A fitted model's guesses for known or invented materials (not first-principles results):

With ML-r2SCAN+rVV10, we obtain for a-Zr22Se69S9 (remark: a learned potential made the glass) a modulus of elasticity of 26.1 GPa.